Neural-network predictions (not calculations):

Task: estimate the ML-r2SCAN result for intermetallic ZrNi4Mg in No. 216.
Answer: magnon bandwidth W 137 meV

Task: estimate the ML-r2SCAN+U shifted to the HSE06 gap result for UVS5 (uranium vanadium sulfide) in No. 57.
Answer: RI at 589 nm 3.6

Q: What does ML-r2SCAN+U give for Cu2OF3 in Amm2?
A: The T_CW is -63 K.

Task: estimate the ML-r2SCAN+rVV10 with HSE06 band edges result for PtCoO2(01-12) on a ZnAl2Se4(100) substrate (remark: this method failed a lab check).
Answer: Schottky barrier height for holes 1.8 eV